# Machine-learning estimates for materials that may not exist (not first-principles results)

ML-r2SCAN meta-GGA run on Ba2Te2S (Pmn21), (110) surface finished: surface energy = 0.3 J/m2
ML-r2SCAN meta-GGA run on Ba3Sn2Te6 (R-3c), (02-21) face finished: surface energy = 0.3 J/m2
ML-r²SCAN+rVV10 run on Ca4SnTe5 (I4/m), (112) face finished: surface energy = 0.5 J/m2
ML-r2SCAN meta-GGA run on La2Te5 (Cmcm), (010) face finished: surface energy = 0.1 J/m2
ML-r2SCAN meta-GGA run on AcYO4 (P2_1/c), (001) face finished: surface energy = 0.8 J/m2
ML-r²SCAN+rVV10 run on AgGeCl3 (R3c), (11-20) surface finished: surface energy = 0.2 J/m2
ML-r2SCAN meta-GGA run on Sc2Rh5Si (Cmmm), (010) face finished: surface energy = 2.2 J/m2
ML-r2SCAN meta-GGA run on Pr2Al6Zn6Ag5Au5 (Cmmm), (201) face finished: surface energy = 1.1 J/m2
ML-r²SCAN+rVV10 run on Pt4O2F12 (P2_1/c), (10-1) face finished: surface energy = 0.7 J/m2
ML-r2SCAN meta-GGA run on Ta4W3Mo4 (C2/m), (40-1) surface finished: surface energy = 3.3 J/m2
ML-r²SCAN+U run on Li4CoPoO6 (C2), (10-1) face finished: surface energy = 0.8 J/m2
ML-r2SCAN meta-GGA run on SnGa2 (P6_222), (10-10) face finished: surface energy = 0.4 J/m2
ML-r2SCAN meta-GGA run on Hf5LiSb2 (I4/mcm), (112) face finished: surface energy = 1.5 J/m2
ML-r²SCAN+rVV10 run on MoSe4Br (P-1), (110) surface finished: surface energy = 0.2 J/m2
ML-r²SCAN+rVV10 run on K2CdSiSe4 (P2_1/m), (10-1) face finished: surface energy = 0.3 J/m2
ML-r²SCAN+rVV10 run on KMn3S6 (P-3m1), (01-12) face finished: surface energy = 0.4 J/m2
ML-r2SCAN meta-GGA run on Cs2LiCdI4Cl (P3), (11-20) surface finished: surface energy = 0.1 J/m2
ML-r2SCAN meta-GGA run on Ca7Ru2Se2 (Imm2), (010) surface finished: surface energy = 0.5 J/m2
ML-r2SCAN meta-GGA run on ScNi2Sn (Fm-3m), (110) surface finished: surface energy = 1.4 J/m2
ML-r2SCAN meta-GGA run on Zr4InRh (P6_3/mmc), (10-11) face finished: surface energy = 1.7 J/m2
ML-r²SCAN+rVV10 run on Mg2Zr3Be2Bi2 (P312), (11-21) face finished: surface energy = 1.2 J/m2
ML-r2SCAN meta-GGA run on GdTeF (P6_3/mmc), (10-13) face finished: surface energy = 0.5 J/m2
ML-r2SCAN meta-GGA run on Zr2ZnIn3 (Cmmm), (010) surface finished: surface energy = 1.2 J/m2
ML-r2SCAN meta-GGA run on Sr4PtCu3 (Pmm2), (132) surface finished: surface energy = 0.6 J/m2
ML-r2SCAN meta-GGA run on Sc2Sn2O7 (C2/m), (111) face finished: surface energy = 1.1 J/m2
ML-r2SCAN meta-GGA run on Au3In4 (C2/m), (001) surface finished: surface energy = 0.7 J/m2
ML-r2SCAN meta-GGA run on Ir2Mg5 (C2/c), (11-1) surface finished: surface energy = 1.2 J/m2
ML-r²SCAN+rVV10 run on RbTl2Ge2I7 (P2_1/c), (111) face finished: surface energy = 0.2 J/m2
ML-r2SCAN meta-GGA run on Hf2GaAl (P2_1/c), (311) face finished: surface energy = 1.9 J/m2
ML-r²SCAN+rVV10 run on Sn3BiP4 (Cmmm), (010) surface finished: surface energy = 0.5 J/m2
ML-r2SCAN meta-GGA run on ThTi2Fe9 (R-3m), (0001) face finished: surface energy = 2.2 J/m2
ML-r2SCAN meta-GGA run on Hf2Ni9Sn (P4/mmm), (110) surface finished: surface energy = 2.3 J/m2